These calculated values have been blurred a little, so none is exact

formula; symmetry; case; theory; remark; result
zinc-blende GaSb; -; Be_Ga substitution next to Zn at a Ga site; approximate HSE06; -; binding energy (Fermi level at the conduction band's bottom) -0.17 eV
rutile SnO2; -; empty Sn lattice site next to F on the O sublattice; approximate HSE06; "F_O–v_Sn can rearrange into a lower defect; v_Sn can rearrange into a lower defect"; binding energy (positive if they attract) (F_O(+1) + v_Sn(-3) → F_O–v_Sn(-2)) 2.19 eV
InGaZnO4; P2/m; Ga on the Zn sublattice and Mg on the Zn sublattice side by side, an ordered alloy; approximate HSE06; -; binding energy, neutral complex from neutral partners -0.14 eV
α-Al2O3; -; 1NN complex of substitutional Ge on the Al site with the C-on-Al substitution; approximate HSE06; "C_Al–Ge_Al(-3) has rearranged away from the named sites; the host may rearrange around C_Al–Ge_Al(-3); the host may rearrange around C_Al(-2)"; stabilization energy of the pair in C_Al(-2) + Ge_Al(-1) → C_Al–Ge_Al(-3) 1.98 eV